Estimated by a model fitted to DFT

We ran estimated r2SCAN+rVV10 on Ce(001)/Mo2N(001) (remark: this method has passed no lab check, and failed one on pairs that react) and found that its work of separation is 3.09 J/m².

When R-3c Ga2O3(0001) on Cmc21 Ge2ON2(100) is calculated with estimated r2SCAN+rVV10, the work of separation is 1.08 J/m².

We ran estimated r2SCAN+rVV10 on B2 NdZn(110) on a hexagonal Zr(0001) substrate and found that its work of separation is 2.71 J/m².

When orthorhombic BaPd(010) on a tetragonal BaAl2Te4(100) substrate is calculated with estimated r2SCAN+rVV10 (remark: this method failed a lab check: work of separation), the work of separation is 0.43 J/m².